At the ML-r2SCAN+U, with HSE06's ε∞ level, KNa$_2$SrFeTi$_3$Si$_4$O$_{18}$ [P1, No. 1] shows a total (electronic + ionic) dielectric constant of 13.6. According to ML-r2SCAN, CsZr3O6F [R-3] has a total (electronic + ionic) dielectric constant of 13.3. According to ML-r2SCAN and r2SCAN+rVV10, Lu$_3$Cu$_3$PoSb$_2$Pd$_3$Se$_{14}$ [P1, No. 1] has a total (electronic + ionic) dielectric constant of 22.0. According to ML-r2SCAN and r2SCAN+rVV10, the calcium bismuth oxide CaBi$_2$O$_4$ [R$\bar{3}$m, No. 166] has a total (electronic + ionic) dielectric constant of 11.8.